Estimated by a model fitted to DFT

formula  theory  remark  work of separation [J m⁻²]
CoSi2 (111) [Fm-3m] on a Ti4O5 (101) [I4/m] substrate  surrogate r²SCAN+rVV10  -  3.66
Pm-3m SrTiO3(100) on P-1 CaGe2O5(010)  surrogate r²SCAN+rVV10  -  1.11
YPt2 (111) [Fd-3m] on an InBr (010) [Cmcm] substrate  surrogate r²SCAN+rVV10  this method failed a lab check: work of separation  1.53
WSi2 (001) [I4/mmm] on a CaTi2O4 (010) [Cmcm] substrate  surrogate r²SCAN+rVV10  -  2.88
WSi2 (001) [I4/mmm] on a SrS2 (001) [I4/mcm] substrate  surrogate r²SCAN+rVV10  this method failed a lab check: work of separation  2.39
HfRu (110) [Pm-3m] on a Ga2Se3 (010) [Cc] substrate  surrogate r²SCAN+rVV10  this method failed a lab check: work of separation  2.1
Fd-3m YNi2(111) on Fm-3m Au(111)  surrogate r²SCAN+rVV10  -  3.17
Na (100) [Im-3m] on a ZrSiSe (001) [P4/nmm] substrate  surrogate r²SCAN+rVV10  -  0.8
InS (010) [Pnnm] on a Te (10-10) [P3_121] substrate  surrogate r²SCAN+rVV10  -  0.31
TbMg (100) [Pm-3m] on a ZrC (100) [Fm-3m] substrate  surrogate r²SCAN+rVV10  -  2.26
Co2MnSi (110) [Fm-3m] on a GaAs (110) [F-43m] substrate  surrogate r²SCAN+rVV10  this method failed a lab check: work of separation  2.21
YGe (001) [Cmcm] on a Bi2Se3 (0001) [R-3m] substrate  surrogate r²SCAN+rVV10  this method failed a lab check: work of separation  0.83
Nb3B4 (001) [Immm] on a C (100) [Fd-3m] substrate  surrogate r²SCAN+rVV10  this method failed a lab check: work of separation  4.23
ZrNi3 (10-11) [P6_3/mmc] on a SiO2 (001) [P4_12_12] substrate  surrogate r²SCAN+rVV10  this method failed a lab check: work of separation  2.74
Fm-3m CdF2(110) on Pca21 Bi2MoO6(120)  surrogate r²SCAN+rVV10  -  1.03
CaZrO3 (100) [Pnma] on a Sb2Se3 (100) [Pnma] substrate  surrogate r²SCAN+rVV10  -  0.59